| Formula | Space group | Case | Functional | Result |
|---|---|---|---|---|
| (100) P1 Zr3 surface | I-4 | - | ML-r2SCAN | γ_surf 1.95 J/m^2 |
| Sr2Ca6Ir | Fm-3m | (111) surface | ML-RPBE | RPBE-calculated nitrogen adsorption energy ΔE_N* -0.91 eV |